Estimated by a model fitted to DFT

At the ML-predicted r2SCAN+rVV10 level, cubic NiMnSb(100) covered by tetragonal ZrSiSe(001) shows a work of separation W_sep of 1.32 J/m2.

According to ML-predicted r2SCAN+rVV10, P6222 TaGe2(10-10) on P42/mnm MoO2(001) has a work of separation W_sep of 2.35 J/m2.

According to ML-predicted r2SCAN+rVV10, P63/mmc ScTe(10-13) on P-3m1 Li2CeP2(0001) (remark: this method failed a lab check: work of separation) has a work of separation W_sep of 1.22 J/m2.

According to ML-predicted r2SCAN+rVV10, tetragonal ScPO4(110) covered by orthorhombic TaB(010) (remark: this method failed a lab check: work of separation) has a work of separation W_sep of 1.86 J/m2.

According to ML-predicted r2SCAN+rVV10, orthorhombic NbB(001) covered by orthorhombic Ag3Sn(021) has a work of separation W_sep of 2.59 J/m2.

At the ML-predicted r2SCAN+rVV10 level, cubic NaBr(100) covered by tetragonal CdSiAs2(110) shows a work of separation W_sep of 0.24 J/m2.

According to ML-predicted r2SCAN+rVV10, I41md TaAs(103) on P-421m AgYTe2(100) (remark: this method failed a lab check: work of separation) has a work of separation W_sep of 0.63 J/m2.

According to ML-predicted r2SCAN+rVV10, cubic InP(100) covered by cubic LaMg(100) (remark: this method failed a lab check: work of separation) has a work of separation W_sep of 2.86 J/m2.

According to ML-predicted r2SCAN+rVV10, a CuAu(101) coating on TiSi(110) (remark: this method has passed no lab check, and failed one on pairs that react) has a work of separation W_sep of 2.38 J/m2.

At the ML-predicted r2SCAN+rVV10 level, hexagonal Ru(10-10) covered by orthorhombic ZrSi(010) shows a work of separation W_sep of 4.65 J/m2.

At the ML-predicted r2SCAN+rVV10 level, trigonal IrGe4(0001) covered by hexagonal TaSi2(0001) shows a work of separation W_sep of 3.01 J/m2.

At the ML-predicted r2SCAN+rVV10 level, a Sc(0001) coating on tetragonal zirconia-structured HfO2(001) (remark: this method failed a lab check: a work of adhesion's change between two substrates) shows a work of separation W_sep of 2.47 J/m2.